Estimates, from a fitted model

Os₂C has an ML-estimated thermionic work function of 5.6 eV at room temperature.